A fitted model's guesses for possibly hypothetical materials.

Calculations on NiAl (110)/Au (111) with ML-r2SCAN+rVV10 yield a Φ(film) − Φ(substrate) of -0.4 eV.